Machine-learning estimates, not calculations

We ran ML-predicted r2SCAN+rVV10 on the Rh(111)/Al2O3(01−12) (corundum structure) interface (remark: this method failed a lab check: a work of adhesion's change between two substrates) and found that its work of separation is 1.58 J/m².
When P6/mmm ThIr5(0001) on P63/mmc Mg(0001) is calculated with ML-predicted r2SCAN+rVV10, the work of separation is 4.5 J/m².